amorphous La42Ti30Hf28 oxide
functional: ML-DFT-r2SCAN
remark: a learned potential made the glass
static dielectric constant: 23.0

Ni(001) on TiSi-ended Ti5Si3(10−11) (Mn5Si3 structure)
functional: ML-r2SCAN+rVV10
remark: this method failed a lab check
work of separation: 4.41 J/m²

(10-1) monoclinic InIO₄ surface in #14
functional: ML-DFT-r2SCAN
surface energy: 0.55 J/m2

Fe3Ni12O in P4/mmm
functional: ML-DFT-r2SCAN
plasma frequency: 4.08 eV